These calculated values have been blurred a little, so none is exact

{"formula": "HfZrO4", "sg": "Pc", "case": "Al_Hf-N_O pair, an ordered alloy", "xc": "approximate HSE06", "remark": "Al_Hf–N_O(+4) has rearranged away from the named sites", "energy of the +4/+3 transition below the conduction band bottom [eV]": 4.88}